Approximate values from a learned model for real and hypothetical materials (not first-principles results).

[ML-r2SCAN] LaSc₇O₁₂ (C2/c), (1 1 1) facet: ionisation energy = 6.01 eV
[ML-r2SCAN+U] CoO(OH) (Pmn2₁), (0 1 0) facet: ionisation energy = 4.31 eV
[ML-r2SCAN] SrLa₂F₈ (Cm), (1 0 3) facet: ionisation energy = 8.34 eV
[ML-r2SCAN+rVV10] ReTe₂Cl₄ (I-4), (1 0 1) facet: ionisation energy = 6.38 eV